Output of a DFT surrogate for real and hypothetical materials (not simulated directly)

Calculations on PuBr3 (plutonium tribromide) in P63/mmc, No. 194 with ML-r2SCAN and HSE06 yield an electronic contribution to the dielectric constant of 4.06.
With ML-r2SCAN and r2SCAN+rVV10, we obtain for Cs3S2TaTe2 in P1, No. 1 an electronic contribution to the dielectric constant of 3.84.
Calculations on O18SbSn2Ti2V3 in P-1, No. 2 with ML-DFT-r2SCAN yield a high-frequency dielectric constant ε_∞ (r2SCAN) of 4.35.
Calculations on CuGa3Te5 in P213, No. 198 with ML-DFT-HSE06 yield an electronic contribution to the dielectric constant of 10.0.